Estimates, from a fitted model

# ML-estimated thermal conductivity k [W/(cm K)]; ML-estimated mean atomic volume [Å^3]; ML-estimated polycrystalline Young's modulus [GPa]; ML-estimated bulk modulus [GPa]
PtI, 0.159 27 34.8 35
Ba3GaSb3 (space group P21/c), 0.0088 38 45.4 31
InAs0.51Sb0.49, 0.084 31 62 53
Ca0.6Ba0.4F2, 0.0319 15.7 83 67
Na2Si3SnO9, 0.0315 12.1 119 90
Cd0.6Be0.4Te, 0.0221 28 52 49
Fe2GeS4, 0.0212 18.7 82 68
CaGd2Cr2O7 (space group I4/mmm, #139), 0.0243 11.7 228 170
HfNb12Sn3Se15, 0.0200 21 121 90
Li3In5S9, 0.0283 22 55 42
Cd5P3O12F, 0.0185 12.5 92 100
divanadium pentasulfide, 0.0346 18.3 62 41
Re3Te4Cl, 0.0130 26 43.8 30
KHo(WO4)2, 0.0289 13.1 99 110
RbNaNbOF5, 0.0097 16.5 42.0 28
Er(InO2)3, 0.079 13.3 173 170
Al0.03B0.97P, 1.85 12.1 338 160
Ca2TeO, 0.0391 23 68 58
AuC (space group P4/mmm, #123), 0.210 15.7 93 90
Ca4.93Nd0.07P3O12F, 0.0204 12.5 109 100
SrMnP2, 0.0389 21 100 63
Nb2CoS6, 0.069 18.4 72 50
AgTbSe2, 0.0089 25 63 56
LiInSb, 0.0249 25 46.0 36
Tm0.6In0.4Te0.99, 0.0091 32 51 32
Fe2SiO5, 0.075 10.8 194 160
Cs2TeS3O12, 0.0107 16.6 31.4 23
K3Bi5Cl6O6, 0.0084 22 38.6 29
Cd3Si9N14, 0.137 11.3 276 190
Dy4Mn2Tl5, 0.067 24 85 69
ordered ZnSnSb0.8P1.2, 0.0278 26 82 64
YbZn2Ga2, 0.384 18.9 92 67